Output of a DFT surrogate for known or invented materials (not first-principles results)

BiLaO3 (P2_1/m) (evaluated at temperature T = 300 K) was studied in ML-r²SCAN+U, where its median free path (heat carriers) equals 21.2 nm.
Within ML-DFT (r2SCAN), Al2Sr2O5 (P312) (evaluated at temperature T = 300 K) is found to have a median free path (heat carriers) of 19.0 nm.
CaBi3CuS6 (P21) (at 300 K) was studied in ML-DFT (r2SCAN), where its median free path (heat carriers) equals 17.9 nm.
GaRb2F5 (Pnma) (evaluated at temperature T = 300 K) was studied in ML-r²SCAN+U, where its median free path (heat carriers) equals 7.4 nm.
CdMgGeO4 (Pnma) (evaluated at temperature T = 300 K) was studied in ML-DFT (r2SCAN), where its median free path (heat carriers) equals 48 nm.
ZnLiKGeAs4 (I-4) (evaluated at temperature T = 300 K) was studied in ML-r²SCAN+rVV10, where its median free path (heat carriers) equals 28.5 nm.
Within ML-DFT (r2SCAN), Mg4Ca2AsP3 (P-3m1) (evaluated at temperature T = 300 K) is found to have a median free path (heat carriers) of 26.2 nm.
Within ML-DFT (r2SCAN), Cr3AlMn2Se8 (R-3m) (evaluated at temperature T = 300 K) is found to have a median free path (heat carriers) of 120 nm.
Within ML-r²SCAN+U, NiMnUO6 (P42nm) (at 300 K) is found to have a median free path (heat carriers) of 66 nm.
Within ML-DFT (r2SCAN), ZnSc2O4 (Fd-3m) (at 300 K) is found to have a median free path (heat carriers) of 102 nm.
Within ML-DFT (r2SCAN), Sc5NaS8 (C2/m) (evaluated at temperature T = 300 K) is found to have a median free path (heat carriers) of 8.7 nm.
InMg2PN4 (Pmn2_1) (evaluated at temperature T = 300 K) was studied in ML-DFT (r2SCAN), where its median free path (heat carriers) equals 320 nm.